A fitted model's guesses for real and hypothetical materials (not simulated directly):

ML-DFT (PBEsol) gives B4HoSc (space group P2/c) a modulus of elasticity in shear of 158 GPa.
ML-DFT (PBEsol) gives S5Sc2 (space group P-1) a modulus of elasticity in shear of 28.7 GPa.